Surrogate-model predictions

Formula  Symmetry  Case  Theory  Remark  Result
rock-salt MgO  -  germanium-on-magnesium substitution adjacent to a phosphorus-on-magnesium substitution  estimated hybrid DFT (HSE06)  shallow levels aren't counted  (2-/-) thermodynamic transition level above the valence band edge 6.13 eV
diamond cubic Si  Fd-3m  Pd on Si's site next to Te on Si's site  surrogate hybrid DFT (HSE06)  shallow levels aren't counted  (0/+) thermodynamic transition level above the valence band edge 0.69 eV
ZrSiO4  I41/amd  Ca on Si's site next to Ga on Si's site  estimated hybrid DFT (HSE06)  shallow levels aren't counted  (+/2+) thermodynamic transition level above the valence band edge 0.19 eV
diamond-cubic Ge  -  silver substitutional adjacent to a bismuth substitutional  surrogate hybrid DFT (HSE06)  shallow levels aren't counted  acceptor ionization energy (-/0) 0.29 eV
zinc-blende InP  F-43m  Mg on In's site next to interstitial Mn  surrogate hybrid DFT (HSE06)  shallow levels aren't counted  (0/+) thermodynamic transition level above the valence band edge 0.86 eV
rhombohedral LaAlO<sub>3</sub>  -  fluorine-on-oxygen substitution adjacent to the copper interstitial  surrogate hybrid DFT (HSE06)  shallow levels aren't counted  (3+/4+) thermodynamic transition level above the valence band edge 0.31 eV
wurtzite BeO  -  boron-on-beryllium substitution adjacent to a calcium-on-beryllium substitution  ML-predicted hybrid DFT (HSE06)  shallow levels aren't counted  (4-/3-) thermodynamic transition level above the valence band edge 8.96 eV
C-type Y<sub>2</sub>O<sub>3</sub>  -  fluorine-on-oxygen substitution adjacent to a lithium-on-yttrium substitution  ML-predicted hybrid DFT (HSE06)  shallow levels aren't counted  (0/+) thermodynamic transition level above the valence band edge 0.99 eV
4H-SiC  P63mc  Al on Si's site next to Re on Si's site  ML-predicted hybrid DFT (HSE06)  shallow levels aren't counted  (0/+) thermodynamic transition level above the valence band edge 1.32 eV
anatase TiO2  I41/amd  Be on Ti's site next to Te on O's site  ML-estimated hybrid DFT (HSE06)  shallow levels aren't counted  (2+/4+) thermodynamic transition level above the valence band edge 1.8 eV
α-Al2O3  R-3c  Nb on Al's site next to Y on Al's site  ML-estimated hybrid DFT (HSE06)  shallow levels aren't counted  (2-/-) thermodynamic transition level above the valence band edge 7.52 eV
sinoite (Si<sub>2</sub>N<sub>2</sub>O)  -  tungsten-on-silicon substitution adjacent to the lithium interstitial  ML-estimated hybrid DFT (HSE06)  shallow levels aren't counted  acceptor ionization energy (-/0) 4.79 eV
wurtzite ZnO  P6<sub>3</sub>mc  missing oxygen atom adjacent to the lithium interstitial  surrogate hybrid DFT (HSE06)  shallow levels aren't counted  (+/3+) thermodynamic transition level above the valence band edge 1.14 eV
monoclinic ZrO<sub>2</sub>  P2<sub>1</sub>/c  beryllium-on-zirconium substitution adjacent to a chlorine-on-oxygen substitution  ML-predicted hybrid DFT (HSE06)  shallow levels aren't counted  (+/3+) thermodynamic transition level above the valence band edge 0.7 eV
low quartz (SiO<sub>2</sub>)  -  boron-on-silicon substitution adjacent to an oxygen interstitial  ML-estimated hybrid DFT (HSE06)  shallow levels aren't counted  acceptor ionization energy (-/0) 3.25 eV
InGaZnO<sub>4</sub>  P2/m  calcium-on-indium substitution adjacent to a tin-on-gallium substitution, ordered alloy  ML-hybrid DFT (HSE06)  shallow levels aren't counted  (0/+) thermodynamic transition level above the valence band edge 0.16 eV